# Estimates from a network trained on simulations for possibly hypothetical materials (not calculations)

| crystal | space group | theory | remark | result |
|---|---|---|---|---|
| Ce₃(AlO₃)₂Cl₃ | P6₃/m, no. 176 | ML-r2SCAN+U | without LO-TO splitting | highest Γ-point phonon frequency 834 cm^-1 |
| melt-quenched amorphous nickel-cobalt-boron (57 at.% Ni, 26 at.% Co and 17 at.% B) | - | ML-r²SCAN | a learned potential made the glass; the modulus is about 15% above a fully relaxed glass's | Young modulus 140 GPa |
| Ca2Ta2MnSeF14 | P3 | ML-HSE06 | - | optical dielectric constant 2.4 |
| monolayer ZrS3 on Zn(10-10) | - | ML-r2SCAN+rVV10 | - | work of separation without relaxation 0.4 J m⁻² |
| Sc on amorphous Al2O3 with 7 O/nm² between them | - | ML-r²SCAN | a learned potential made the glass | ideal work of separation with unrelaxed surfaces 2.8 J m⁻² |
| a-Ta2O5-La2O3-WO3 (molar ratio 67.6:17.6:14.8) | - | ML-r2SCAN+rVV10 | a learned potential made the glass | formation energy -3.1 eV/atom |
| C2/m Nb2Se(001) on I-42d AgGaSe2(101), fit 2 | - | ML-r2SCAN+rVV10 with HSE06 band edges | this method failed a lab check | n-SBH 0.3 eV |
| Bi₉Ir₂Ru₃Rh₄ | P1̄, no. 2 | ML-r²SCAN | - | modulus of rigidity 46 GPa |